Surrogate-model predictions

Calculations on Te occupying one O site with the F-on-O substitution as its nearest neighbour in rock-salt MgO with ML-predicted HSE06 (remark: shallow levels aren't counted) yield a distance of the +1/-1 level below the conduction band of 0.08 eV. With ML-HSE06, we obtain for a complex of Si in place of one Ca atom and an O interstitial in fluorite CaF2 a binding energy (positive if they attract) (Si_Ca(+2) + O_i(-1) → Si_Ca–O_i(+1)) of 1.77 eV. With ML-estimated HSE06, we obtain for a vacancy left by a missing P atom adjacent to a single Ga atom replacing P in zinc-blende InP [F-43m] (remark: shallow levels aren't counted) a thermodynamic +1/0 level above the valence band of 0.74 eV. Calculations on interstitial W atoms [+3] in germanium with ML-predicted r2SCAN yield a migration enthalpy of 1.41 eV. Calculations on a complex of a Cl interstitial and a Ni atom at an interstitial site in diamond with ML-estimated HSE06 yield a complex binding energy with E_F at mid-gap of 1.61 eV. With ML-HSE06, we obtain for Pt replacing a Si atom next to interstitial Cu in diamond cubic Si (remark: shallow levels aren't counted) a transition level below conduction band (0/-1) of 0.3 eV. Calculations on Si on Ga's site next to interstitial C in β-Ga2O3 with surrogate HSE06 yield a binding energy for Si_Ga(+1) + C_i(+2) → Si_Ga–C_i(+3) of -0.57 eV. Calculations on interstitial C beside Ti at an Al site in sapphire (Al2O3) with ML-estimated HSE06 (remark: shallow levels aren't counted) yield a E(+5/+3) − E_VBM of 1.55 eV. With ML-predicted HSE06, we obtain for Lu occupying one Hf site directly beside one Mg atom in place of a host Hf atom in monoclinic HfO2 [P21/c] (remark: shallow levels aren't counted) a transition level above valence band (+1/0) of 0.51 eV. With ML-estimated HSE06, we obtain for Mg on Zn's site next to interstitial C in wurtzite ZnO (remark: shallow levels aren't counted) a transition level below conduction band (+1/0) of 0.73 eV. With estimated HSE06, we obtain for Zn atom at an interstitial site [0] in Si3N4 (β-phase) a migration barrier of 0.13 eV. With estimated HSE06, we obtain for the 1NN complex of Zr at a site normally held by O with a single O interstitial in HfZrO4 [Pc] (an ordered alloy) a binding energy of the pair in charge state -2 of 1.32 eV.